Estimates for ideal, clean interfaces

ML-estimated r2SCAN+rVV10 predicts that a film of I4/m Ti5Te4(100) on F-43m ZnS(111)B (remark: this method failed a lab check: work of separation) has a W_sep of 0.32 J/m².
ML-estimated r2SCAN+rVV10 gives a film of Cmc21 Bi2GeO5(100) on Pbca PdS2(001) a W_sep of 0.37 J/m².
ML-estimated r2SCAN+rVV10 gives C2/m TaSb2(20-1) on Cmce BaSiN2(010) (remark: this method failed a lab check: work of separation) a W_sep of 0.69 J/m².
ML-estimated r2SCAN+rVV10 gives a film of Pm-3m VTc(100) on Pm-3m Sc3InN(110) a W_sep of 2.92 J/m².
ML-estimated r2SCAN+rVV10 predicts that a film of K(110) on bixbyite-type Sc2O3(110) (remark: this method failed a lab check: a work of adhesion's change between two substrates) has a W_sep of 0.58 J/m².
ML-estimated r2SCAN+rVV10 predicts that a film of Pm-3m ErMg(110) on P4/nmm Ba2OTe(001) (remark: this method failed a lab check: work of separation) has a W_sep of 0.57 J/m².
ML-estimated r2SCAN+rVV10 predicts that a film of Fm-3m HoS(100) on Fd-3m YRh2(100) has a W_sep of 2.24 J/m².
ML-estimated r2SCAN+rVV10 gives a film of Pmmn CuTe(001) on P21 Te2O5(10-1) (remark: this method failed a lab check: work of separation) a W_sep of 0.27 J/m².
ML-estimated r2SCAN+rVV10 gives Cmcm NbB(001) on C2/m Y2Si2O7(010) (remark: this method failed a lab check: work of separation) a W_sep of 1.46 J/m².
ML-estimated r2SCAN+rVV10 gives Pnma CoB(210) on F-43m AlAs(110) (remark: this method failed a lab check: work of separation) a W_sep of 1.84 J/m².
ML-estimated r2SCAN+rVV10 predicts that a film of Fm-3m Pt(111) on Cmcm ZrGe2(021) has a W_sep of 3.77 J/m².
ML-estimated r2SCAN+rVV10 gives a film of P4/mmm TiAlN2(001) [rock salt (100)] on P-4m2 InGaSb2(001) [zincblende (100)] (remark: this method failed a lab check: work of separation) a W_sep of 1.14 J/m².